Learned estimates of DFT results for materials that may not exist (not simulated directly).

Calculations on amorphous Al81Ti19 oxide with ML-r2SCAN+rVV10 (remark: a learned potential made the glass) yield a mass density of 3.35 g/cm³.